Rough figures, taken from calculations and perturbed at random

[approximate r2SCAN] rock-salt MgO, P in interstitial configuration, q = +3: migration enthalpy (in all three dimensions) = 1.72 eV
[approximate r2SCAN] SiC (P63mc), diffusing Co interstitials in charge state 0, 4H, unpaired electrons: 1: migration energy (within the (0 0 1) plane) = 1.43 eV
[approximate HSE06] α-Al2O3, F interstitial in charge state +1 (remark: At the highest saddle the closed shell isn't the lowest electronic state): migration barrier (within the (0 0 1) plane) = 2.38 eV
[approximate HSE06] SnO (P4/nmm), Cr migration by the interstitial mechanism, tetragonal, charge 0, unpaired electrons: 2 (remark: At the lowest form or the saddle a carrier is only weakly bound, and spreads over much of the supercell; If the spin changes on the way, to 4 unpaired electrons, the barrier in r2SCAN in the smaller cell could be as low as 1.52 eV): energy barrier for diffusion (excluding formation) (within the (0 0 1) plane) = 2.28 eV
[approximate r2SCAN] germanium, Mg(i) [+2]: diffusion barrier (in all three dimensions) = 0.22 eV
[approximate r2SCAN] GaP (F-43m), interstitial Au diffusion, zinc-blende, charge +1: migration enthalpy (in all three dimensions) = 0.13 eV
[approximate r2SCAN] Ni (Fm-3m), Ta(Ni) diffusing via V(Ni), fcc: migration barrier (in all three dimensions) = 1.31 eV
[approximate r2SCAN] zinc-blende InP, -2 state of Zr_In + V_In complex: migration energy (in all three dimensions) = 1.7 eV
[approximate r2SCAN] La2O3 (P-3m1), interstitial N diffusion, hexagonal, charge -3: energy barrier for diffusion (excluding formation) (within the (0 0 1) plane) = 0.94 eV
[approximate HSE06] rutile TiO2, Ar interstitial in charge state 0 (remark: In r2SCAN a form with the displaced host atom further from the guest, or the host further rearranged, lies up to 0.3 eV below the lowest compact form): migration barrier (along [0 0 1]) = 1.27 eV
[approximate r2SCAN] wurtzite BeO, P interstitial in the -1 charge state: migration barrier (in all three dimensions) = 1.27 eV
[approximate HSE06] rutile GeO2, As(i) with charge +3: activation energy for migration (along [0 1 0]) = 1.89 eV